Rough figures, taken from calculations and perturbed at random

Task: estimate the approximate HSE06 result for In in place of one Hf atom in o-HfO2 (Pca21).
Answer: energy of the 0/-1 transition above the valence band top 0.22 eV